Machine-learning estimates, not calculations

Se_O-Be_i in α-Al2O3 (space group R-3c, No. 167) was studied in estimated HSE06, where its binding energy (positive if they attract) (Se_O(0) + Be_i(+2) → Se_O–Be_i(+2)) equals 0.34 eV.

In on Hf's site next to interstitial Fe in monoclinic HfO2 (space group P21/c) was studied in ML-estimated HSE06, where its binding energy (positive if they attract) (In_Hf(-1) + Fe_i(-1) → In_Hf–Fe_i(-2)) equals 0.19 eV.

Na_Zr-V_O in monoclinic ZrO2 was studied in ML-HSE06, where its binding energy (positive if they attract) (Na_Zr(-3) + v_O(+2) → Na_Zr–v_O(-1)) equals 2.13 eV.

Within estimated HSE06, N substituting for O adjacent to the vanadium interstitial in alpha-quartz SiO2 (space group P3221, No. 154) is found to have a binding energy (positive if they attract) (N_O(-1) + vanadium_i(-1) → N_O–vanadium_i(-2)) of -0.3 eV.

B_Mg-Cl_i in MgO (space group Fm-3m, No. 225) was studied in surrogate HSE06, where its binding energy (positive if they attract) (B_Mg(+1) + Cl_i(0) → B_Mg–Cl_i(+1)) equals 1.74 eV.

Te on N's site next to interstitial Li in wurtzite GaN (space group P63mc) was studied in estimated HSE06, where its binding energy (positive if they attract) (Te_N(+1) + Li_i(+1) → Te_N–Li_i(+2)) equals -0.18 eV.

Na_Ti-C_i in rutile TiO2 (space group P42/mnm, No. 136) was studied in ML-predicted HSE06, where its binding energy (positive if they attract) (Na_Ti(-3) + C_i(+1) → Na_Ti–C_i(-2)) equals 0.56 eV.

Within estimated HSE06, N_Ge-Zn_Ge in diamond-cubic Ge is found to have a binding energy (positive if they attract) (Fermi level at the conduction band's bottom) of 0.6 eV.

F on C's site next to interstitial Be in 4H-SiC (space group P63mc) was studied in ML-predicted HSE06, where its binding energy (positive if they attract) (F_C(+1) + Be_i(0) → F_C–Be_i(+1)) equals 1.68 eV.

Ag_La-Ge_La in hexagonal La2O3 (space group P-3m1, No. 164) was studied in estimated HSE06, where its binding energy (positive if they attract) (Fermi level at mid-gap) equals 0.56 eV.

Fe_Al-Mn_Al in wurtzite AlN was studied in estimated HSE06, where its binding energy (positive if they attract) (Fe_Al(0) + Mn_Al(0) → Fe_Al–Mn_Al(0)) equals 0.23 eV.

Within ML-estimated HSE06, Al_Ga-La_Ga in monoclinic Ga2O3 is found to have a binding energy (positive if they attract) (Al_Ga(0) + La_Ga(0) → Al_Ga–La_Ga(0)) of 0.06 eV.